{"formula": "amorphous Ta-Y-Zr-O (cation ratio Ta:Y:Zr = 52:41:7)", "xc": "ML-r2SCAN+rVV10", "remark": "a learned potential made the glass", "formation energy per atom [eV atom⁻¹]": -3.43}
{"formula": "amorphous Zn-Ga-Sn-O (cation ratio Zn:Ga:Sn = 59:24:17)", "xc": "ML-r2SCAN+rVV10", "remark": "a learned potential made the glass", "formation energy per atom [eV atom⁻¹]": -1.72}